Estimates from a network trained on simulations (not calculations).

compound  symmetry  system  theory  tensile surface stress averaged over directions [N/m]
Cu2HgSnTe2S2  C2  (100) surface  ML-r2SCAN+rVV10  0.16
orthorhombic CaNiRh (010) surface  Pnma  -  ML-r2SCAN  1.55
tetragonal lanthanum orthoantimonate (100) surface  I41md  -  ML-r2SCAN+U  0.70
BaN4  P4/mbm  (100) surface  ML-r2SCAN  0.13